| Compound | Space group | Method | Result |
|---|---|---|---|
| triclinic ThAlSi2IrO9 | P-1, #2 | ML-r²SCAN | ε∞ 3.98 |
| hexagonal NaScTe2 (sodium scandium telluride) | P63/mmc, #194 | ML-r²SCAN and r²SCAN+rVV10 | ε∞ 7.71 |
| monoclinic Te3S2 | Cc, #9 | ML-HSE06 | ε∞ 11.2 |
| Ba2TeS | R-3m | ML-HSE06 | ε∞ 4.87 |
| tetragonal LaMg2PN4 | I-42m, #121 | ML-r²SCAN | high-frequency dielectric constant ε∞ (r2SCAN) 5.39 |
| cubic TmMoO4Br | F-43m, #216 | ML-HSE06 | ε∞ 3.53 |
| MgAs3O8 | P-1 | ML-HSE06 | ε∞ 3.36 |
| monoclinic Ba2La3NdW2O14 | P21/c, #14 | ML-r²SCAN | high-frequency dielectric constant ε∞ (r2SCAN) 4.49 |
| Tl4MoO5 | I4 | ML-r²SCAN | ε∞ 6.98 |
| triclinic AgCd2AlS4 (silver cadmium aluminum sulfide) | P1, #1 | ML-r²SCAN and r²SCAN+rVV10 | ε∞ 5.35 |
| monoclinic Sn2VF6 (tin vanadium fluoride) | C2/m, #12 | ML-HSE06 | ε∞ 3.12 |
| rhombohedral sodium hexafluorobismuthate (NaBiF6) | R-3, #148 | ML-r²SCAN | ε∞ 2.08 |
| monoclinic KPb5GaO12 (potassium lead gallium oxide) | C2/m, #12 | ML-r²SCAN | high-frequency dielectric constant ε∞ (r2SCAN) 4.84 |
| SrPbCl4 | I41/amd | ML-r²SCAN | high-frequency dielectric constant ε∞ (r2SCAN) 3.55 |
| rhombohedral sodium tetraselenoantimonate (Na3SbSe4) | R3c, #161 | ML-r²SCAN | high-frequency dielectric constant ε∞ (r2SCAN) 5.15 |
| tetragonal Rb5Ta2AgOsO12 | I-42m, #121 | ML-HSE06 | ε∞ 3.50 |